Y2ScZrO5N in #160, (01-12)-oriented surface, from the bulk band edges | ML-HSE06 | valence band maximum below the vacuum level 5.1 eV